crystal  space group  system  theory  remark  charge-state transition level (1+/0) referenced to the VBM [eV]
RbOH (rubidium hydroxide)  Pnma  Cl_{O}  ML-hybrid DFT (HSE06)  further charges may be stable  4.6
ZrO2 (zirconia)  P2_1/c  N_{O}  ML-r²SCAN with HSE06 band edges  further charges may be stable  1.8
Ba3LaTaBr2F12  P-1  Cu_{i}  ML-hybrid DFT (HSE06)  further charges may be stable  3.5
Mg4Nb2O9  P-3c1  Nb on Mg's site  ML-r²SCAN with HSE06 band edges  further charges may be stable  4.2
Ca4TiN4  P-1  La_{Ca}  ML-hybrid DFT (HSE06)  further charges may be stable  2.4
GaAl3As4  P-43m  As_{Ga}  ML-hybrid DFT (HSE06)  further charges may be stable  1.1
Bi2Sn2O7 (bismuth stannate)  Fd-3m  Cu_{i}  ML-hybrid DFT (HSE06)  further charges may be stable  3.2
CdZn4Te4S  Imm2  In_{Cd}  ML-hybrid DFT (HSE06)  further charges may be stable  1.8
Zr2Pt2AlSb  I-42d  V_{Al}  ML-DD-RSH-CAM  further charges may be stable  0.4
Ba2AgSb  Fm-3m  Te_{Sb}  ML-DD-RSH-CAM  further charges may be stable  0.4
Ge5OSe4  P2_1/c  P_{Ge}  ML-DD-RSH-CAM  further charges may be stable  1.0
CuTiO2(SeO3)  P-1  Li_{i}  ML-r²SCAN+rVV10 with HSE06 band edges  further charges may be stable  2.5
Ag2HgSiS4  I-42m  Al_{Si}  ML-r²SCAN with HSE06 band edges  further charges may be stable  0.1
AlGe3N5  Cc  Al on Ge's site  ML-DD-RSH-CAM  further charges may be stable  0.2
SnSe2 (tin diselenide)  P-3m1  H_{i}  ML-r²SCAN+rVV10 with HSE06 band edges  further charges may be stable  1.3
Sn3N4 (tin nitride)  Fd-3m  O_{N}  ML-DD-RSH-CAM  further charges may be stable  1.8
Li4Ta3NbO12  R3  Co_{Li}  ML-DD-RSH-CAM  further charges may be stable  5.6
TeSe  P1  Br_{Se}  ML-hybrid DFT (HSE06)  further charges may be stable  0.8
Ca3Al2N4  C2/c  Cu on Al's site  ML-DD-RSH-CAM  further charges may be stable  0.7
chalcopyrite Ga2SbAs  -  Al_{Ga}  ML-r²SCAN+rVV10 with HSE06 band edges  further charges may be stable  0.0
Au2O3 (gold(III) oxide)  Fdd2  H_{i}  ML-hybrid DFT (HSE06)  further charges may be stable  1.9
HgCd3Te4  P-4m2  Cd_{i}  ML-r²SCAN+rVV10 with HSE06 band edges  further charges may be stable  1.1
RuAl3  P4_2/mnm  Si_{Al}  ML-hybrid DFT (HSE06)  further charges may be stable  0.8
BeSnP2  I-42d  V_{P}  ML-DD-RSH-CAM  further charges may be stable  0.7